# A fitted model's guesses for known or invented materials

Formula	Symmetry	Functional	Bulk modulus [GPa]
orthorhombic Zr4MnCu4Si3	Pmm2	ML-r2SCAN	140
Na2Cu(CO3)2	P21/c	ML-r2SCAN	41
orthorhombic TcCo2Pt	Cmcm	ML-r2SCAN	230
monoclinic Ni7Si8	P2/m	ML-r2SCAN	178
monoclinic ordered CaHf0.5Zr0.5Sb2	P2/m	ML-r2SCAN+rVV10	60
triclinic Mn5Al3Co3Tc2O18	P-1	ML-r2SCAN+U	179
Ca2CuNi3Hf4	P-4m2	ML-r2SCAN	89
GdGa3(BO3)4	R32	ML-r2SCAN+U	190
orthorhombic SrBiSe3	P212121	ML-r2SCAN+rVV10	36
orthorhombic La3Au4In4	Immm	ML-r2SCAN	78
trigonal Ra2Cr8CdO21	P-3m1	ML-r2SCAN+U	56
monoclinic Na2Sr3Mo2Rh2O12	Pc	ML-r2SCAN+U	149